PtBi2 in C2/m by ML-r2SCAN meta-GGA → DOS at the Fermi level 0.408 per eV per atom
CoCuP₂O₇ in P1, at 300 K by ML-r2SCAN+U → median free path ℓ of the phonons that carry heat 5.5 nm
Be₃Hf₂TiN₆ (beryllium hafnium titanium nitride) in C2/m by ML-r2SCAN meta-GGA → frequency of the highest polar LO mode 875 cm-1
Na₂ZnW₂O₈ (sodium zinc tungsten oxide) in P1̄ by ML-r2SCAN+U → net magnetic moment μ 0.000 μB per atom
Co2TaNb4O9 in P4/mmm by ML-r2SCAN meta-GGA → absorptive part of the interband relative permittivity at 5 eV 4.81
Pd2Cu2Ti in C2/m by ML-r2SCAN meta-GGA → ρ × λ (worst axis) 16.3 ×10⁻¹⁶ Ω m²
Sr₂Si (strontium silicide) in Pnma by ML-r2SCAN meta-GGA → electronic contribution to the polarizability 18.8 Å³ per formula unit
Ca2Fe2Zn3Sb in Cm by ML-r2SCAN meta-GGA → estimated energy gap including spin-orbit interaction 0.00 eV
MgIrP (magnesium iridium phosphide) in Pnma by ML-r2SCAN meta-GGA → B/G 2.44
BeGa2CF4 in P1, at 300 K by ML-r2SCAN+rVV10 → lattice contribution to the thermal conductivity 3.8 W m-1 K-1
intermetallic Mg₃Al₁₀Zn₆Ga₃ in P6₃mc by ML-r2SCAN meta-GGA → speed of sound (transverse waves) 2.57 km s⁻¹
Bi₃FeO₆ (bismuth iron oxide) in Cmc2₁ by ML-r2SCAN meta-GGA → lattice vibrational free energy at 298 K 6 meV/atom